Learned estimates of DFT results (not simulated directly).

We ran ML-r2SCAN+rVV10 on H28C19N4O6 in C2/c, monoclinic and found that its formation energy is -0.3 eV per atom. We ran ML-r2SCAN+rVV10 on Pb2HgO2IBr in Cm, monoclinic and found that its hole mass is 1.1 m_e. When Ru3Cd on amorphous HfO2 is calculated with ML-r2SCAN (remark: a learned potential made the glass), the unrelaxed work of separation is 1.0 J/m². We ran ML-r2SCAN on Cr5P3 in P63/mcm and found that its plasma frequency is 1.9 eV. When AsPtIn in P213, cubic is calculated with ML-r2SCAN, the plasma frequency is 3.3 eV. When Ta2Be3In6Ag2I24 in P212121, orthorhombic is calculated with ML-r2SCAN+rVV10, the estimated band gap is 1.3 eV. When Ti2Co15SiSn21Ru3 in Cmmm, orthorhombic is calculated with ML-r2SCAN, the shear modulus is 67 GPa. We ran ML-r2SCAN with HSE06's shift on amorphous Ga26.4Zr11.3O62.3 (remark: a learned potential made the glass; this method failed a lab check) and found that its estimated Tauc gap is 4.4 eV. When the interface between Lu5Si3 and F-terminated diamond(110) is calculated with ML-r2SCAN with HSE06 band edges (remark: this method failed a lab check), the electron barrier is 0.8 eV. When a (3 1 1)-oriented surface of Rb2AgBiCl6 (rubidium silver bismuth chloride) in Fm-3m, cubic is calculated with ML-r2SCAN+rVV10, the ionization energy is 5.7 eV. When Ca4BiAsO in I4mm is calculated with ML-r2SCAN, the electron effective mass is 0.3 electron masses. When Fm-3m Na2S(111) on Fd-3m MgAl2O4(110) is calculated with ML-r2SCAN+rVV10 with HSE06 band edges, the valence offset (film less substrate) is 2.1 eV.